Values estimated by a neural network for materials that may not exist (not calculations)

When largely disordered Ca3Sc on amorphous Al2O3 is calculated with ML-DFT-r2SCAN (remark: a learned potential made the glass), the work per unit area to separate the interface without relaxation is 3.64 J m⁻². When the In₀.₅Ga₀.₅P/Al₀.₈₁₂₅Ga₀.₁₈₇₅As₀.₅P₀.₅ heterojunction, (001) orientation, at the in-plane lattice constant of GaAs₀.₁₂₅P₀.₈₇₅ is calculated with ML-HSE06 with spin–orbit coupling (remark: this method failed a lab check), the conduction-band offset (Al₀.₈₁₂₅Ga₀.₁₈₇₅As₀.₅P₀.₅ minus In₀.₅Ga₀.₅P) is -0.27 eV. When the PbHfO₃/KTa₀.₅Nb₀.₅O₃ heterojunction, (001) orientation, at the in-plane lattice constant of Ba₀.₅Sr₀.₅Zr₀.₂₅Ge₀.₇₅O₃ is calculated with an ML model of a dielectric-dependent hybrid with spin–orbit coupling (remark: this method failed a lab check), the valence-band offset (PbHfO₃ minus KTa₀.₅Nb₀.₅O₃) is 0.96 eV. When Bi7 Cs3 K5 Na12 Rb1 (P4̄m2) is calculated with ML-r2SCAN, quasi-harmonic to first order, the r²SCAN orientation-averaged coefficient of linear thermal expansion at 300 K is 36.9 10⁻⁶/K.